# Estimates from a network trained on simulations for real and hypothetical materials

Crystal  Space group  System  Functional  Remark  Result
BeS(110) deposited on KHoS2(10-14)  -  -  ML-r2SCAN+rVV10  this method failed a lab check  ideal work of separation 0.4 J/m2
amorphous Ni40Zr47B13  -  -  ML-DFT (r2SCAN)  a learned potential made the glass  formation energy -0.3 eV/atom
amorphous C49Si31H20 at 2.574 g/cm³  -  -  ML-r2SCAN+rVV10  a learned potential made the glass  modulus of elasticity in tension 247 GPa
tetragonal Ce2Pt2Pb  P4/mbm  neutral missing lead atom (v_Pb), Pb-rich regime  ML-DFT (r2SCAN)  -  formation enthalpy 2.0 eV
LaInO3/Pb0.5Ba0.5HfO3 heterostructure, (001) orientation, at the in-plane lattice constant of Ba0.5Ca0.5ZrO3  -  -  an ML model of a dielectric-dependent hybrid+SOC  this method failed a lab check  conduction band discontinuity ΔEc (positive if higher in Ba0.5Pb0.5HfO3) -0.4 eV
Cmcm Zr3AlN(001) on C2/m Y2Si2O7(110)  -  -  ML-r2SCAN+rVV10  this method failed a lab check  ideal work of separation 1.4 J/m2
β-Al1.5In0.25Ga0.25O3/β-Al0.25In0.25Ga1.5O3 heterostructure, (001) orientation, at the in-plane lattice constant of β-Al0.5In0.25Ga1.25O3  -  -  an ML model of a dielectric-dependent hybrid+SOC  this method failed a lab check  conduction band discontinuity ΔEc (positive if higher in β-Al0.25In0.25Ga1.5O3) -0.8 eV
amorphous Ge15Se47Te38  -  -  ML-r2SCAN with HSE06's shift  a learned potential made the glass; this method failed a lab check  predicted band gap energy by the Tauc method 1.0 eV
orthorhombic Ti2Ag(102) surface  Pnma  -  ML-DFT (r2SCAN)  -  γ_surf 1.8 J/m2
amorphous Si70Cu18Hf12 oxide  -  -  ML-DFT (r2SCAN)  a learned potential made the glass  static relative permittivity εr 5.7
F-43m NbRuSb(110) on R-3m RbHoSe2(0001), fit 2  -  -  ML-r2SCAN+rVV10 with HSE06 band edges  4f levels left out  valence band discontinuity ΔEv (positive if higher in NbRuSb) -0.6 eV
tetragonal AgAlSe2  I-42d  vacancy-mediated silver self-diffusion, ion charge: 1, path: the easiest  ML-r2SCAN+rVV10 on a learned potential's paths  -  activation energy for migration 0.4 eV
tetragonal Rb2BiNpTe4  I4/m  -  ML-hybrid DFT (HSE06)  -  predicted band gap 1.5 eV
NaLi2Sb  C2  -  ML-hybrid DFT (HSE06)  -  predicted band gap 1.4 eV
Nb5Fe4  P41212  (110) surface  ML-RPBE  -  RPBE ΔE_ads(*H) -0.8 eV
tetragonal Ba3YPt4(104) surface  I4/mmm  -  ML-DFT (r2SCAN)  -  workfunction 2.3 eV